Machine-learning estimates, not calculations

HfW2(111) on K2Pt(111)
functional: ML-predicted r2SCAN+rVV10
remark: this method failed a lab check: work of separation
work of separation: 2.24 J/m²

TbHg(110) on ScGe2(010)
functional: ML-predicted r2SCAN+rVV10
work of separation: 2.21 J/m²

MnPt(001) on Cu3NbSe4(100)
functional: ML-predicted r2SCAN+rVV10
remark: this method failed a lab check: work of separation
work of separation: 1.61 J/m²

HfSiS(001) on FePt(101)
functional: ML-predicted r2SCAN+rVV10
work of separation: 1.42 J/m²

Ti(10-11) on PbS(111)
functional: ML-predicted r2SCAN+rVV10
remark: this method failed a lab check: work of separation
work of separation: 2.78 J/m²

Nb(110) on Nb3Au(111)
functional: ML-predicted r2SCAN+rVV10
work of separation: 4.09 J/m²

Bi(0001)/AlF3(01−12) (rhombohedral trifluoride structure)
functional: ML-predicted r2SCAN+rVV10
remark: this method failed a lab check: a work of adhesion's change between two substrates
work of separation: 0.18 J/m²

Pa(110) on TaP(001)
functional: ML-predicted r2SCAN+rVV10
work of separation: 4.69 J/m²